Machine-learning estimates, not calculations

[surrogate r²SCAN+rVV10] I4/mcm Ta2Si(101) on I-42d CuAlS2(101) (remark: this method failed a lab check: work of separation): work of interfacial separation = 2.04 J/m2
[surrogate r²SCAN+rVV10] P6_3/mcm Zr5Al3C (0001)/P-6m2 MoC (10-10) stack: work of interfacial separation = 4.42 J/m2
[surrogate r²SCAN+rVV10] Pm-3m Sc3InN (110)/Pmc2_1 AlInN2 (010) [wurtzite (10-10)] stack (remark: this method failed a lab check: work of separation): work of interfacial separation = 2.62 J/m2
[surrogate r²SCAN+rVV10] R3m CsGeI3 (11-20)/F-43m ZnTe (110) stack: work of interfacial separation = 0.29 J/m2
[surrogate r²SCAN+rVV10] Fd-3m ZrMo2 (110)/Pm-3m RuAl (110) stack: work of interfacial separation = 4.59 J/m2
[surrogate r²SCAN+rVV10] P-62m Pd2Si (0001)/Fm-3m Pd (100) stack: work of interfacial separation = 3.56 J/m2
[surrogate r²SCAN+rVV10] Fm-3m Pt (111)/Pm-3m HfIr3 (110) stack: work of interfacial separation = 4.76 J/m2
[surrogate r²SCAN+rVV10] Pm-3m LaMg (100)/Fm-3m Pb (100) stack: work of interfacial separation = 1.71 J/m2
[surrogate r²SCAN+rVV10] P6422 TaSi2(10-10) on I4/mmm MoSi2(001): work of interfacial separation = 3.24 J/m2
[surrogate r²SCAN+rVV10] P63/mmc Ti(10-10) on C2/m Lu2Si2O7(010) (remark: this method failed a lab check: work of separation): work of interfacial separation = 2.24 J/m2
[surrogate r²SCAN+rVV10] ZrC (001)/Ti (0001) interface (remark: this method has passed no lab check, and failed one on pairs that react): work of separation (WoS) = 3.53 J/m2
[surrogate r²SCAN+rVV10] P6_3/mmc Nb2AlC (0001)/Fm-3m YB12 (110) stack: work of interfacial separation = 5.19 J/m2
[surrogate r²SCAN+rVV10] Pm-3m RbAu (110)/Fm-3m Rb2O (111) stack: work of interfacial separation = 0.32 J/m2
[surrogate r²SCAN+rVV10] P6_3/mmc BN (0001)/R-3m Bi4Te3 (10-11) stack: work of interfacial separation = 0.19 J/m2
[surrogate r²SCAN+rVV10] P6_222 NbGe2 (10-10)/Immm Nb3B4 (001) stack: work of interfacial separation = 3.9 J/m2
[surrogate r²SCAN+rVV10] P6_3/mmc Mg (0001)/Fm-3m HgPo (100) stack: work of interfacial separation = 1.24 J/m2
[surrogate r²SCAN+rVV10] Pm-3m HfRu (111)/Pm-3m SrHg (100) stack: work of interfacial separation = 2.78 J/m2
[surrogate r²SCAN+rVV10] P-62m CaP (10-10)/P-3m1 Sm2O2S (01-11) stack: work of interfacial separation = 0.96 J/m2
[surrogate r²SCAN+rVV10] R-3m PdCoO2 (01-12)/Pnma Pt3Ge2 (100) stack: work of interfacial separation = 2.02 J/m2
[surrogate r²SCAN+rVV10] Pm-3m YbHg (110)/P6_3/mcm Ti5Si3 (10-10) stack: work of interfacial separation = 2.59 J/m2
[surrogate r²SCAN+rVV10] Pm-3m HoHg (110)/Pnnm RuAs2 (101) stack (remark: this method failed a lab check: work of separation): work of interfacial separation = 2.61 J/m2
[surrogate r²SCAN+rVV10] P2_1/m Ta2Se3 (10-1)/P-3m1 Ba3MgNb2O9 (11-20) stack (remark: this method failed a lab check: work of separation): work of interfacial separation = 1.01 J/m2
[surrogate r²SCAN+rVV10] P3_121 IrGe4 (0001)/Fm-3m LaMg3 (111) stack: work of interfacial separation = 2.83 J/m2
[surrogate r²SCAN+rVV10] I4/mmm MoSi2 (001)/Cmcm NiB (010) stack: work of interfacial separation = 3.15 J/m2
[surrogate r²SCAN+rVV10] C2/m Nb6C5 (110)/Fm-3m Cu (111) stack: work of interfacial separation = 2.99 J/m2
[surrogate r²SCAN+rVV10] R-3m PtTe (0001)/P4/nmm LaSF (001) stack (remark: this method failed a lab check: work of separation): work of interfacial separation = 0.36 J/m2
[surrogate r²SCAN+rVV10] P6_3/mmc Ti2AlN (0001)/I4/mmm Gd2BiO2 (001) stack: work of interfacial separation = 3.3 J/m2
[surrogate r²SCAN+rVV10] P-3m1 Sb2Te (0001)/R-3m HgIn (01-12) stack: work of interfacial separation = 0.52 J/m2
[surrogate r²SCAN+rVV10] Pb(001) on Ni2B(112) (CuAl2 structure) (remark: this method has passed no lab check, and failed one on pairs that react): work of separation (WoS) = 2.18 J/m2
[surrogate r²SCAN+rVV10] Fm-3m Ag (100)/Fm-3m Rh2P (110) stack: work of interfacial separation = 2.42 J/m2
[surrogate r²SCAN+rVV10] Fm-3m Co (111)/Cmcm AgCuS (110) stack (remark: this method failed a lab check: work of separation): work of interfacial separation = 2.04 J/m2
[surrogate r²SCAN+rVV10] Fd-3m LaRh2(100) on Pm-3m LaAlO3(100) (remark: this method failed a lab check: work of separation): work of interfacial separation = 2.14 J/m2